Machine-learning estimates, not calculations

Calculations on W replacing Hf neighboring C replacing O in polar orthorhombic hafnium dioxide (space group Pca21, no. 29) with ML-predicted HSE06 (remark: shallow levels aren't counted) yield a (6-/4-) charge transition level above the VBM of 5.65 eV.
Calculations on Mg on Al's site next to Na on Al's site in α-Al2O3 (space group R-3c) with ML-predicted HSE06 (remark: shallow levels aren't counted) yield a (3-/2-) charge transition level above the VBM of 2.37 eV.
With estimated HSE06, we obtain for a Ni interstitial defect neighboring Ge replacing Si in 3C-silicon carbide (space group F-43m, no. 216) a pairing energy (> 0 is attractive) for (Ge_Si-Ni_i)^2+ formed from Ge_Si^0 + Ni_i^2+ of -0.07 eV.